Estimated by a model fitted to DFT

## cubic Gd₂Ti₂O₇(100)/orthorhombic Ba₂ZnBi₂(010) interface
ML-estimated r2SCAN+rVV10 results
separation work: 1.03 J m⁻²

## hexagonal MoS₂(0001)/orthorhombic PdF₄(010) interface
ML-estimated r2SCAN+rVV10 results
separation work: 0.51 J m⁻²

## cubic Au(110)/tetragonal CoGa₃(111) interface
ML-estimated r2SCAN+rVV10 results
separation work: 2.33 J m⁻²

## hexagonal Y₅Si₃(0001)/cubic InP(111)A interface
ML-estimated r2SCAN+rVV10 results
remark: this method failed a lab check: work of separation
separation work: 2.38 J m⁻²

## P4/mmm MnIr(110) on P63/m Ti3Se4(10-10)
ML-estimated r2SCAN+rVV10 results
separation work: 2.14 J m⁻²

## rhombohedral Sr₂NI(101̄4)/cubic Li₃Sb(111) interface
ML-estimated r2SCAN+rVV10 results
separation work: 0.81 J m⁻²

## tetragonal Ti₅Te₄(110)/orthorhombic V₆Si₅(010) interface
ML-estimated r2SCAN+rVV10 results
separation work: 1.58 J m⁻²

## Cmcm Ca3VN3(001) on I-42d AgGaS2(101)
ML-estimated r2SCAN+rVV10 results
separation work: 1.38 J m⁻²

## P42/mnm CrO2(100) on Fm-3m Ni(111)
ML-estimated r2SCAN+rVV10 results
separation work: 1.79 J m⁻²

## tetragonal NbP(001)/tetragonal CaWO₄(112) interface
ML-estimated r2SCAN+rVV10 results
remark: this method failed a lab check: work of separation
separation work: 1.57 J m⁻²

## tetragonal TbPO₄(100)/tetragonal YPO₄(100) interface
ML-estimated r2SCAN+rVV10 results
separation work: 1.86 J m⁻²

## orthorhombic SrRuO₃(010)/cubic Rh(110) interface
ML-estimated r2SCAN+rVV10 results
separation work: 3.19 J m⁻²

## Fm-3m Co2MnSi(110) on Fm-3m ThGe(100)
ML-estimated r2SCAN+rVV10 results
separation work: 2.79 J m⁻²

## hexagonal BaAl₂O₄(0001)/rhombohedral Bi₂Te₃(0001) interface
ML-estimated r2SCAN+rVV10 results
separation work: 0.37 J m⁻²

## tetragonal Si₃Ge(110) [diamond structure (100)]/tetragonal CuBSe₂(101) interface
ML-estimated r2SCAN+rVV10 results
separation work: 1.56 J m⁻²

## orthorhombic ZrGe₂(001)/hexagonal K₃Sb(101̄1) interface
ML-estimated r2SCAN+rVV10 results
remark: this method failed a lab check: work of separation
separation work: 0.63 J m⁻²

## trigonal TiSe₂(0001)/cubic Au(111) interface
ML-estimated r2SCAN+rVV10 results
separation work: 0.84 J m⁻²

## hexagonal Os(0001)/cubic LaRu₂(100) interface
ML-estimated r2SCAN+rVV10 results
separation work: 4.12 J m⁻²

## hexagonal K₃Bi(101̄0)/cubic Mg₂Sn(111) interface
ML-estimated r2SCAN+rVV10 results
separation work: 0.49 J m⁻²

## TiSi₂(010) [Cmcm]/monoclinic InTaO₄(110) interface
ML-estimated r2SCAN+rVV10 results
remark: this method failed a lab check: work of separation
separation work: 2.09 J m⁻²

## cubic Ar(111)/orthorhombic RbO(013) interface
ML-estimated r2SCAN+rVV10 results
separation work: 0.1 J m⁻²

## orthorhombic RuB₂(001)/tetragonal InBi(102) interface
ML-estimated r2SCAN+rVV10 results
separation work: 2.3 J m⁻²

## Fm-3m Cu(111) on Im-3m Nb(100)
ML-estimated r2SCAN+rVV10 results
separation work: 3.45 J m⁻²

## cubic NiMnSb(100)/trigonal HfTe₂(0001) interface
ML-estimated r2SCAN+rVV10 results
separation work: 1.24 J m⁻²